According to ML-r2SCAN meta-GGA, Sr$_{2}$AlInTe$_{5}$ in P1, #1 has a mean phonon frequency of 114 cm-1.

At the ML-r2SCAN meta-GGA level, Hg$_{4}$Sm$_{6}$O$_{12}$S in I-43m, #217 shows a mean phonon frequency of 265 cm-1.

According to ML-r2SCAN meta-GGA, SrMg$_{2}$CrN$_{4}$ in Pmn2$_{1}$, #31 has a mean phonon frequency of 399 cm-1.

According to ML-r2SCAN meta-GGA, Ti$_{3}$Al$_{4}$W$_{23}$ in Imma, #74 has a mean phonon frequency of 190 cm-1.

At the ML-r2SCAN meta-GGA level, GeUSO$_{6}$ in P312, #149 shows a mean phonon frequency of 404 cm-1.

According to ML-r2SCAN meta-GGA, Y3Hf6N11 in P4bm has a mean phonon frequency of 343 cm-1.

At the ML-r2SCAN meta-GGA level, In$_{4}$PtCN$_{2}$ in Cm, #8 shows a mean phonon frequency of 280 cm-1.

At the ML-r2SCAN meta-GGA level, Zr3MnSi3Sn4 in P-1 shows a mean phonon frequency of 176 cm-1.